Estimated by a model fitted to DFT

When Pnnm RuAs2(010) on Pm-3m BaZrO3(110) is calculated with estimated r2SCAN+rVV10, the W$_{sep}$ is 0.82 J m⁻².
When a P6$_{3}$/mmc LaSeF (10$\bar{1}$2)/I$\bar{4}$2d CuInS$_{2}$ (101) stack is calculated with estimated r2SCAN+rVV10, the W$_{sep}$ is 0.7 J m⁻².
We ran estimated r2SCAN+rVV10 on a Pnma SrRuO$_{3}$ (010)/I$\bar{4}$2d CaGeN$_{2}$ (001) stack (remark: this method failed a lab check: work of separation) and found that its W$_{sep}$ is 3.04 J m⁻².